Neural-network predictions.

hexagonal carbon (space group P63/mmc), dilute substitutional N impurity by ML-r2SCAN+rVV10 => solution energy relative to the elemental solute 1.0 eV